ML-r²SCAN gives Mg2PtSn (space group P21/m) a solar absorptance α_s (opaque) of 37 %.
ML-r²SCAN predicts that ThMnCoSi2 (space group C2/m, monoclinic) has a solar absorptance α_s (opaque) of 48 %.
ML-r²SCAN predicts that Y4Al2Ni4Sn6PdPt3 (space group P21/m, monoclinic) has a solar absorptance α_s (opaque) of 44 %.
ML-r²SCAN gives Th2Zr5Nb6IrOs4 (space group P21/m) a solar absorptance α_s (opaque) of 38 %.
ML-r2SCAN+U gives CsMn2F6 (space group I41/amd) a solar absorptance α_s (opaque) of 80 %.
ML-r²SCAN gives Pt3In (space group P4/mmm, tetragonal) a solar absorptance α_s (opaque) of 37 %.
ML-r2SCAN+rVV10 gives Pb6Bi2SSe3 (space group C2/m) a solar absorptance α_s (opaque) of 46 %.
ML-r²SCAN gives Y2Zn6Ge3 (space group Cmmm) a solar absorptance α_s (opaque) of 41 %.
ML-r²SCAN gives La6C2NSe3 (space group C2/m, monoclinic) a solar absorptance α_s (opaque) of 72 %.
ML-r²SCAN gives MgTi5InO3 (space group Cm, monoclinic) a solar absorptance α_s (opaque) of 45 %.
ML-r²SCAN gives Ca3AgGa3 (space group C2/m, monoclinic) a solar absorptance α_s (opaque) of 41 %.
ML-r²SCAN gives LuTa2N2 (space group R-3m, rhombohedral) a solar absorptance α_s (opaque) of 45 %.
ML-r²SCAN predicts that IrNZn4 (space group Cmcm, orthorhombic) has a solar absorptance α_s (opaque) of 50 %.
ML-r²SCAN gives CaSn3Cu (space group I4mm, tetragonal) a solar absorptance α_s (opaque) of 34 %.
ML-r²SCAN predicts that HfZrTiGa (space group P4mm, tetragonal) has a solar absorptance α_s (opaque) of 40 %.
ML-r2SCAN+rVV10 gives LiTl2Te4Se2 (space group Cmc21, orthorhombic) a solar absorptance α_s (opaque) of 50 %.
ML-r²SCAN predicts that Ca2AgGa5 (space group Cmcm, orthorhombic) has a solar absorptance α_s (opaque) of 37 %.
ML-r²SCAN predicts that CaGa4Co6Cu11Pt3 (space group P4/mmm, tetragonal) has a solar absorptance α_s (opaque) of 35 %.
ML-r²SCAN predicts that Cu5Cr4Co (space group P4/mmm, tetragonal) has a solar absorptance α_s (opaque) of 40 %.
ML-r²SCAN gives Sc3Cu9Ni6Ag5Au (space group P6/mmm, hexagonal) a solar absorptance α_s (opaque) of 34 %.
ML-r²SCAN gives YSiGe (space group I4/mmm, tetragonal) a solar absorptance α_s (opaque) of 38 %.
ML-r²SCAN predicts that LaPd8Al4 (space group I4/mmm, tetragonal) has a solar absorptance α_s (opaque) of 37 %.
ML-r²SCAN gives Sr3Pt2Al9 (space group Immm, orthorhombic) a solar absorptance α_s (opaque) of 42 %.
ML-r²SCAN gives Sc4IrAl12 (space group Im-3m) a solar absorptance α_s (opaque) of 40 %.
ML-r²SCAN predicts that Sc3PtSi3 (space group Pnma) has a solar absorptance α_s (opaque) of 50 %.
ML-r²SCAN gives CaLaPt2Fe2 (space group P-3m1, trigonal) a solar absorptance α_s (opaque) of 46 %.
ML-r²SCAN predicts that K2Ru (space group I4/mmm, tetragonal) has a solar absorptance α_s (opaque) of 54 %.
ML-r2SCAN+rVV10 gives Ca4Si6Sb5Au3 (space group C2, monoclinic) a solar absorptance α_s (opaque) of 54 %.
ML-r²SCAN gives Al3In (space group P2/m, monoclinic) a solar absorptance α_s (opaque) of 10 %.
ML-r²SCAN gives In3AgSn2 (space group P4/mmm) a solar absorptance α_s (opaque) of 13 %.
ML-r²SCAN gives MgNb3Te6 (space group P6322, hexagonal) a solar absorptance α_s (opaque) of 63 %.
ML-r²SCAN predicts that YScNiRu (space group P4mm, tetragonal) has a solar absorptance α_s (opaque) of 42 %.